Estimated by a model fitted to DFT

{"formula": "antimony(0001) [R-3m] with a Nb3Au(100) [Pm-3n] overlayer", "xc": "surrogate r²SCAN+rVV10", "W_sep [J/m^2]": 2.2}
{"formula": "lanthanum zirconate (110) [Fd-3m] with a calcium cyanamide (01-12) [R-3m] overlayer", "xc": "surrogate r²SCAN+rVV10", "W_sep [J/m^2]": 0.9}
{"formula": "BaNb4O6(001) [P4/mmm] with a Pd2B(010) [Pnnm] overlayer", "xc": "surrogate r²SCAN+rVV10", "W_sep [J/m^2]": 1.3}
{"formula": "Im-3m Fe(110) on Im-3m Li(100)", "xc": "surrogate r²SCAN+rVV10", "W_sep [J/m^2]": 2.5}
{"formula": "Fm-3m K2Se(110) on Fm-3m MgS(100)", "xc": "surrogate r²SCAN+rVV10", "W_sep [J/m^2]": 0.5}
{"formula": "AlInN2(100) [Pmc21] [wurtzite (11-20)] with a Ba2TiSi2O8(110) [P4bm] overlayer", "xc": "surrogate r²SCAN+rVV10", "W_sep [J/m^2]": 1.7}
{"formula": "4H silicon carbide (0001)A with a silver selenate (001) [Fddd] overlayer", "xc": "surrogate r²SCAN+rVV10", "W_sep [J/m^2]": 3.8}
{"formula": "Pnnm InS(100) on I41/amd BaCu2O2(001)", "xc": "surrogate r²SCAN+rVV10", "W_sep [J/m^2]": 1}
{"formula": "molybdenum(100) [Im-3m] with a tantalum diboride (10-12) [P6/mmm] overlayer", "xc": "surrogate r²SCAN+rVV10", "W_sep [J/m^2]": 5.8}
{"formula": "P63/mmc Co(0001) on P-3m1 BaMg2Sb2(0001)", "xc": "surrogate r²SCAN+rVV10", "remark": "this method failed a lab check: work of separation", "W_sep [J/m^2]": 1.7}
{"formula": "gold(111) [Fm-3m] with a LaPt2(111) [Fd-3m] overlayer", "xc": "surrogate r²SCAN+rVV10", "W_sep [J/m^2]": 2.7}
{"formula": "Pm-3m ScAl3(111) on P-3m1 CaMg2As2(0001)", "xc": "surrogate r²SCAN+rVV10", "remark": "this method failed a lab check: work of separation", "W_sep [J/m^2]": 1}
{"formula": "bismuth vanadate (110) [C2/c] with a Cu2HgSiS4(010) [Pmn21] overlayer", "xc": "surrogate r²SCAN+rVV10", "W_sep [J/m^2]": 0.4}
{"formula": "lead bromide (100) [Pnma] with an iron platinum (101) [P4/mmm] overlayer", "xc": "surrogate r²SCAN+rVV10", "remark": "this method failed a lab check: work of separation", "W_sep [J/m^2]": 0.8}
{"formula": "lanthanum oxybromide (001) [P4/nmm] with a tungsten diselenide (0001) [P63/mmc] overlayer", "xc": "surrogate r²SCAN+rVV10", "W_sep [J/m^2]": 0.2}
{"formula": "titanium disulfide (0001) [P-3m1] with a copper indium oxide (01-12) [R-3m] overlayer", "xc": "surrogate r²SCAN+rVV10", "W_sep [J/m^2]": 0.7}
{"formula": "nickel monoboride (110) [Cmcm] with a dimolybdenum nitride (100) [I41/amd] overlayer", "xc": "surrogate r²SCAN+rVV10", "W_sep [J/m^2]": 3.4}
{"formula": "P21 HfZrO4(001) [ferroelectric hafnia (100)] on R-3c GaF3(01-12)", "xc": "surrogate r²SCAN+rVV10", "W_sep [J/m^2]": 2}
{"formula": "P63/mmc Mo2GaC(0001) on Fm-3m YB12(111)", "xc": "surrogate r²SCAN+rVV10", "W_sep [J/m^2]": 7.3}
{"formula": "titanium dioxide (110) [P42/mnm] with a calcium cyanamide (01-12) [R-3m] overlayer", "xc": "surrogate r²SCAN+rVV10", "W_sep [J/m^2]": 0.7}
{"formula": "titanium dioxide (101) [I41/amd] with a tungsten carbide (10-11) [P-6m2] overlayer", "xc": "surrogate r²SCAN+rVV10", "remark": "this method failed a lab check: work of separation", "W_sep [J/m^2]": 2.2}
{"formula": "barium oxide (100) [Fm-3m] with a potassium(111) [Im-3m] overlayer", "xc": "surrogate r²SCAN+rVV10", "remark": "this method failed a lab check: work of separation", "W_sep [J/m^2]": 0.2}
{"formula": "indium(I) iodide (001) [Cmcm] with a platinum(II) sulfide (110) [P42/mmc] overlayer", "xc": "surrogate r²SCAN+rVV10", "W_sep [J/m^2]": 1.1}
{"formula": "sodium oxide (110) [Fm-3m] with a hafnium monosilicide (110) [Pnma] overlayer", "xc": "surrogate r²SCAN+rVV10", "remark": "this method failed a lab check: work of separation", "W_sep [J/m^2]": 2.1}